Estimated by a model fitted to DFT

Compound	Case	Method	Complex binding energy (energy released on pairing) for Cr_i[4+] + Ni_i[2+] -> (Cr_i-Ni_i)[6+] [eV]
m-hafnium dioxide	Ni-Cr pair (Ni_i–Cr_i)	surrogate HSE06	-1.46